Estimated by a model fitted to DFT

Within surrogate HSE, the (Oᵢ–Cᵢ) defect complex in A-lanthanum oxide (remark: shallow levels aren't counted) is found to have a transition level above valence band (+2/0) of 3.15 eV. The (Crᵢ–Sc_Hf) defect complex in monoclinic hafnium oxide in #14 was studied in ML-HSE, where its binding energy (positive if they attract) (between neutral defects) equals 3.75 eV. The (Ga_O–Cd_La) defect complex in rhombohedral lanthanum aluminate in #167 was studied in surrogate HSE (remark: shallow levels aren't counted), where its transition level below conduction band (-1/-2) equals 1.84 eV. Cd migration by the interstitial mechanism in Ge in Fd-3m (diamond-cubic, charge +2) was studied in ML-r²SCAN, where its migration barrier equals 0.41 eV.